Estimated by a model fitted to DFT

Within estimated r²SCAN, Snᵢ migration in garnet Y₃Al₅O₁₂ (Ia3̄d, #230) (q=+4) is found to have a migration barrier of 1.64 eV. Auᵢ migration in monoclinic zirconium dioxide (P2₁/c, #14) (q=+1) was studied in ML-HSE, where its migration barrier equals 2.23 eV. Feᵢ migration in ordered ferroelectric HZO (Pc, #7) (q=0) was studied in ML-estimated r²SCAN, where its migration barrier equals 1.54 eV. Within estimated r²SCAN, Agᵢ migration in zircon-type hafnium orthosilicate (I4₁/amd, #141) (q=+2) is found to have a migration barrier of 0.29 eV.